Approximate values from a learned model for real and hypothetical materials (not calculations):

We ran ML-HSEsol on Zn$_{2}$SnS$_{4}$ (space group I$\bar{4}$, No. 82) and found that its static dielectric constant ε$_{0}$ is 8.7.

We ran ML-r2SCAN meta-GGA on BaLuAlO$_{4}$ (space group P1, No. 1) and found that its static dielectric constant ε$_{0}$ is 15.6.

When CaCoN$_{3}$ (space group C2/m, No. 12) is calculated with ML-r2SCAN and HSE06, the static dielectric constant ε$_{0}$ is 10.9.

When aluminium antimonate (space group I$\bar{4}$, No. 82) is calculated with ML-r2SCAN and r2SCAN+rVV10, the static dielectric constant ε$_{0}$ is 4.00.

We ran ML-PBEsol+U on BaSrFe$_{4}$O$_{8}$ (space group Pmna, No. 53) and found that its static dielectric constant ε$_{0}$ is 15.8.

We ran ML-r2SCAN meta-GGA on monoclinic MgRuS6Y2 (space group P2_1/c) and found that its static dielectric constant ε$_{0}$ is 20.2.

We ran ML-r2SCAN meta-GGA on AgSbO3 (space group Cmce) and found that its static dielectric constant ε$_{0}$ is 12.3.

We ran ML-r2SCAN and r2SCAN+rVV10 on AgAlTeO (space group I222, No. 23) and found that its static dielectric constant ε$_{0}$ is 11.8.

When Cs$_{3}$MgBr$_{5}$ (space group I4/mcm, No. 140) is calculated with ML-r2SCAN and r2SCAN+rVV10, the static dielectric constant ε$_{0}$ is 6.24.

We ran ML-r2SCAN and r2SCAN+rVV10 on K$_{2}$NaAlP$_{2}$ (space group Ibam, No. 72) and found that its static dielectric constant ε$_{0}$ is 9.6.

When MgV$_{2}$NiSb$_{2}$O$_{14}$ (space group P$\bar{6}$m2, No. 187) is calculated with ML-r2SCAN+U+rVV10 and HSE06, the static dielectric constant ε$_{0}$ is 9.1.

When HgSb$_{2}$Ni$_{2}$O$_{6}$ (space group P$\bar{3}$1m, No. 162) is calculated with ML-HSE06 hybrid DFT, the static dielectric constant ε$_{0}$ is 8.2.

We ran ML-r2SCAN and HSE06 on BaAl$_{2}$Ti$_{2}$O$_{8}$ (space group P$\bar{3}$, No. 147) and found that its static dielectric constant ε$_{0}$ is 7.9.

We ran ML-r2SCAN and PBEsol+U on CdAu2GeS4 (space group Pna21) and found that its static dielectric constant ε$_{0}$ is 9.3.

We ran ML-r2SCAN meta-GGA on Li$_{3}$PaSe$_{4}$ (space group P$\bar{4}$3m, No. 215) and found that its static dielectric constant ε$_{0}$ is 8.7.

We ran ML-r2SCAN+U and HSE06 on LiGdUF$_{8}$ (space group P$\bar{1}$, No. 2) and found that its static dielectric constant ε$_{0}$ is 9.3.

When NbVO$_{4}$F$_{2}$ (space group P$\bar{1}$, No. 2) is calculated with ML-r2SCAN meta-GGA, the static dielectric constant ε$_{0}$ is 35.1.

When K6Cd3Sb3H3Se13 (space group I-4m2) is calculated with ML-r2SCAN and r2SCAN+rVV10, the static dielectric constant ε$_{0}$ is 10.7.

When Ta$_{2}$V$_{4}$O$_{9}$ (space group R$\bar{3}$, No. 148) is calculated with ML-r2SCAN+U and HSE06, the static dielectric constant ε$_{0}$ is 14.3.

When ZnMoF$_{5}$ (space group I$\bar{4}$, No. 82) is calculated with ML-r2SCAN+U and HSE06, the static dielectric constant ε$_{0}$ is 6.24.

We ran ML-r2SCAN+U and HSE06 on La$_{2}$CoO$_{4}$ (space group Fm$\bar{3}$m, No. 225) and found that its static dielectric constant ε$_{0}$ is 32.9.

We ran ML-r2SCAN meta-GGA on Ba$_{3}$Al$_{3}$NbSi$_{2}$O$_{14}$ (space group P321, No. 150) and found that its static dielectric constant ε$_{0}$ is 10.9.

We ran ML-r2SCAN meta-GGA on PbHfSe$_{3}$ (space group Pnma, No. 62) and found that its static dielectric constant ε$_{0}$ is 29.9.

We ran ML-r2SCAN meta-GGA on Mg$_{3}$ZrAl$_{6}$Si$_{2}$N$_{12}$ (space group P$\bar{6}$m2, No. 187) and found that its static dielectric constant ε$_{0}$ is 11.6.